Estimated by a model fitted to DFT

At the ML-r2SCAN+rVV10 level, NdGa₂(101̄1) on V₃Si(111) shows a separation work of 3.28 J/m2.
According to ML-r2SCAN+rVV10, Ru(101̄1) on Ge(110) (remark: this method failed a lab check: work of separation) has a separation work of 3.95 J/m2.
At the ML-r2SCAN+rVV10 level, CaMgC₂O₆(101̄4) on AlNbO₄(201̄) shows a separation work of 0.67 J/m2.
According to ML-r2SCAN+rVV10, ZrSi(001) on HfTe₂(0001) has a separation work of 0.93 J/m2.
At the ML-r2SCAN+rVV10 level, YMg(111) on InSe(0001) (P6₃/mmc) (remark: this method failed a lab check: work of separation) shows a separation work of 2.26 J/m2.
According to ML-r2SCAN+rVV10, NdSe(100) on InGaO₃(112̄0) (remark: this method failed a lab check: work of separation) has a separation work of 2.31 J/m2.
At the ML-r2SCAN+rVV10 level, Pnma PtSi(100) on I4/mmm TiGa3(112) shows a separation work of 2.5 J/m2.
At the ML-r2SCAN+rVV10 level, monoclinic MoO₂(101̄) on MgV₂O₆(001) (remark: this method failed a lab check: work of separation) shows a separation work of 0.37 J/m2.
According to ML-r2SCAN+rVV10, C2/m Sr2Ru3O10(10-1) on R-3m LiCoO2(10-14) (remark: this method failed a lab check: work of separation) has a separation work of 1.77 J/m2.
At the ML-r2SCAN+rVV10 level, RhF₃(011̄2) on AlN(112̄0) shows a separation work of 2.59 J/m2.
At the ML-r2SCAN+rVV10 level, MnPt(101) on ilmenite-type CaSnO₃(011̄2) (remark: this method failed a lab check: work of separation) shows a separation work of 1.53 J/m2.
At the ML-r2SCAN+rVV10 level, La₂Zr₂O₇(110) on InAs(110) shows a separation work of 0.51 J/m2.
According to ML-r2SCAN+rVV10, LaB₆(111) on NiSi₂(111) has a separation work of 1.61 J/m2.
At the ML-r2SCAN+rVV10 level, Re(0001) bonded to TiSi-terminated Mn5Si3-type Ti₅Si₃(0001) (remark: this method has passed no lab check, and failed one on pairs that react) shows an ideal work of separation (W_sep) of 4.88 J/m2.
At the ML-r2SCAN+rVV10 level, TiSi₂(001) (Fddd) on SrMg(110) shows a separation work of 1.75 J/m2.
According to ML-r2SCAN+rVV10, TiGa₃(112) on In(110) has a separation work of 1.48 J/m2.
At the ML-r2SCAN+rVV10 level, Pm-3m Cu3Au(100) on Im-3m Cs(110) shows a separation work of 1.01 J/m2.
According to ML-r2SCAN+rVV10, Pm-3m ScAl3(111) on Fm-3m TiN(100) has a separation work of 1.64 J/m2.
At the ML-r2SCAN+rVV10 level, rhombohedral CuAlO₂(011̄2) on CsCuO(110) shows a separation work of 0.46 J/m2.
According to ML-r2SCAN+rVV10, R-3 ScCl3(0001) on Fdd2 Au2O3(100) has a separation work of 0.26 J/m2.
At the ML-r2SCAN+rVV10 level, Ta(110) bonded to tugarinovite-type MoO₂(1̄01) (remark: this method has passed no lab check, and failed one on pairs that react) shows an ideal work of separation (W_sep) of 3.95 J/m2.
According to ML-r2SCAN+rVV10, P3112 V6C5(0001) on P-3m1 HfSe2(0001) (remark: this method failed a lab check: work of separation) has a separation work of 0.32 J/m2.
According to ML-r2SCAN+rVV10, Fm-3m PrH2(110) on P213 RhSi(110) has a separation work of 1.97 J/m2.
According to ML-r2SCAN+rVV10, NiAl(110) on CrB(021) has a separation work of 4.39 J/m2.
At the ML-r2SCAN+rVV10 level, P6/mmm LaGa2(0001) on Fm-3m Yb(111) shows a separation work of 2.24 J/m2.
At the ML-r2SCAN+rVV10 level, InP(100) on Ba₂CaWO₆(110) shows a separation work of 1.3 J/m2.
At the ML-r2SCAN+rVV10 level, PbF₂(110) on CdSnAs₂(100) shows a separation work of 0.24 J/m2.
At the ML-r2SCAN+rVV10 level, Cu3Au(111) on MoO2(100) (tugarinovite structure) (remark: this method has passed no lab check, and failed one on pairs that react) shows an ideal work of separation (W_sep) of 1.65 J/m2.
At the ML-r2SCAN+rVV10 level, Fe(110) on ZrC(001) (rock salt structure) (remark: this method has passed no lab check, and failed one on pairs that react) shows an ideal work of separation (W_sep) of 3.16 J/m2.
At the ML-r2SCAN+rVV10 level, TaP(101) on TaC(100) shows a separation work of 2.24 J/m2.
At the ML-r2SCAN+rVV10 level, Im-3m Na(110) on Aea2 Si2CN4(100) (remark: this method failed a lab check: work of separation) shows a separation work of 1.13 J/m2.
At the ML-r2SCAN+rVV10 level, YPt₃(111) on CrCl₃(0001) (remark: this method failed a lab check: work of separation) shows a separation work of 0.56 J/m2.